Rough figures, taken from calculations and perturbed at random

formula  symmetry  case  theory  remark  result
Y2O3  Ia-3  W migration by the interstitial mechanism, bixbyite, charge +6  approximate r²SCAN  In r2SCAN a form with the displaced host atom further from the guest, or the host further rearranged, lies up to 0.9 eV below the lowest compact form  migration barrier (in all three dimensions) 2.23 eV
rutile GeO2  P42/mnm  vacancy-assisted diffusion of substitutional Cl on O sites, +1 charge state  approximate HSE  -  migration barrier (in all three dimensions) 4.48 eV
corundum Al2O3  R-3c  interstitial As (As_i) diffusion, -1 charge state  approximate HSE  -  migration barrier (in all three dimensions) 1.19 eV
monoclinic ZrO2  P21/c  interstitial Pd (Pd_i) diffusion, +2 charge state  approximate r²SCAN  -  migration barrier (within the (1 0 0) plane) 3.7 eV
monoclinic HfO2  P21/c  interstitial As (As_i) diffusion, +3 charge state  approximate r²SCAN  -  migration barrier (along [1 0 1]) 3.29 eV
3C-SiC  F-43m  vacancy-assisted diffusion of substitutional N on Si sites, +1 charge state, unpaired electrons: 2  approximate HSE  In r2SCAN a form with the empty site further from the guest, or the host further rearranged, lies up to 0.4 eV below the lowest compact form; In r2SCAN the search met a form with two or more host atoms on other elements' sites, 6.0 eV under the path's top; The r2SCAN search in 128 sites also met a path whose top is at only about 4.5 eV  migration barrier (in all three dimensions) 5.55 eV
bixbyite Sc2O3  Ia-3  interstitial Ga (Ga_i) diffusion, +3 charge state  approximate HSE  -  migration barrier (in all three dimensions) 1.44 eV